# Output of a DFT surrogate for possibly hypothetical materials (not first-principles results)

lanthanum oxynitride glass (LaO0.435N0.71) by ML-r²SCAN+rVV10 (remark: a learned potential made the glass) -> E 61 GPa
Ag0.36Te0.33Se0.21Ge0.1 glass by ML-r²SCAN+rVV10 (remark: a learned potential made the glass) -> E 32.5 GPa
Sb0.6Se0.21S0.19 glass by ML-r²SCAN+rVV10 (remark: a learned potential made the glass) -> E 24.8 GPa
S0.57Ga0.18Ge0.13B0.12 glass by ML-r²SCAN+rVV10 (remark: a learned potential made the glass) -> E 33.1 GPa
SiNH glass (atomic ratio Si:N:H = 64:14:22, mass density 2.464 g cm⁻³) by ML-r²SCAN+rVV10 (remark: a learned potential made the glass) -> E 121 GPa
amorphous Ti81Si10B9 by ML-DFT-r2SCAN (remark: a learned potential made the glass; the modulus is about 15% above a fully relaxed glass's) -> E 119 GPa
Y0.74Mg0.26O1.37 glass by ML-r²SCAN+rVV10 (remark: a learned potential made the glass) -> E 113 GPa
amorphous Si54Cr46 oxynitride with 24% N by ML-r²SCAN+rVV10 (remark: a learned potential made the glass) -> E 102 GPa